We used a machine-learned model to estimate what the named method would give for every value below; these are not calculations or measurements. Some random noise has been added.

For the relaxed separation energy per unit area of W (110) on N-ended TaN (10-12) (tungsten carbide type) with H at 2.3 atoms per nm² trapped beneath the film (remark: this method has passed no lab check, and failed one on pairs that react), ML-predicted r²SCAN+rVV10 yields 3.4 J/m².
The entry for an overlayer of Pb (111) on CrB-structured NbB (010) with 1.0e15 atoms/cm² of C at the buried interface (remark: not checked against measurements) records the ML-predicted r2SCAN meta-GGA relaxed separation work as about 0.36 J/m².
Question: For the Cu (001)-on-molybdenum disilicide-structured MoSi2 (001) interface carrying 9.8 N atoms per square nanometre (remark: not checked against measurements), what is the relaxed film-substrate work of separation in ML-predicted r2SCAN meta-GGA? Answer: 1.6 J/m².
According to ML-predicted r2SCAN meta-GGA, the relaxed work of adhesion for Ce (111) bonded to TiSi2 (111) (C54 type) with N at a coverage of 0.79 ML in between (remark: not checked against measurements) equals 1.22 J/m².
For the Cr (110)-on-CrB-structured YSi (111) interface carrying O at 5.3 atoms per nm² (remark: not checked against measurements), the relaxed work of separation at the ML-predicted r2SCAN meta-GGA level of theory is 2.43 J/m².
